Estimates for ideal, clean interfaces

estimated r²SCAN+rVV10 predicts that a cubic CoSi₂(111)/NaTl-type LiGa(111) stack has a work of interfacial separation of 1.7 J/m².

estimated r²SCAN+rVV10 gives P63/mmc Tc(0001) on I4/mcm Ta2Ni(110) a work of interfacial separation of 5.5 J/m².

estimated r²SCAN+rVV10 gives a hexagonal CrSi₂(101̄0)/half-Heusler ZrCoBi(110) stack a work of interfacial separation of 3.4 J/m².

estimated r²SCAN+rVV10 predicts that P63/mmc MoS2(0001) on P-31m SrSb2O6(11-20) has a work of interfacial separation of 0.3 J/m².

estimated r²SCAN+rVV10 predicts that a trigonal Hf₂N₂S(0001)/trigonal CaZn₂As₂(0001) stack has a work of interfacial separation of 0.7 J/m².

estimated r²SCAN+rVV10 gives a cubic CdSe(110)/cubic Rb₂O(111) stack a work of interfacial separation of 0.3 J/m².

estimated r²SCAN+rVV10 gives a hexagonal Zr(0001)/η′-Cu₆Sn₅(110) stack a work of interfacial separation of 3 J/m².

estimated r²SCAN+rVV10 gives a tetragonal AlGaAs₂(100) [zincblende (110)]/cubic RbGeI₃(110) stack a work of interfacial separation of 0.3 J/m².

estimated r²SCAN+rVV10 predicts that a tetragonal InGaP₂(100) [zincblende (110)]/A-type Nd₂O₃(0001) stack has a work of interfacial separation of 0.7 J/m².

estimated r²SCAN+rVV10 gives I4/mmm TiGa3(001) on Pnma Li3PO4(101) (remark: this method failed a lab check: work of separation) a work of interfacial separation of 0.6 J/m².

estimated r²SCAN+rVV10 gives a bcc Ta(100)/orthorhombic Ca₃AsN(100) stack (remark: this method failed a lab check: work of separation) a work of interfacial separation of 1.6 J/m².

estimated r²SCAN+rVV10 gives a trigonal ZrSe₂(0001)/orthorhombic Bi₂O₂S(110) stack a work of interfacial separation of 0.3 J/m².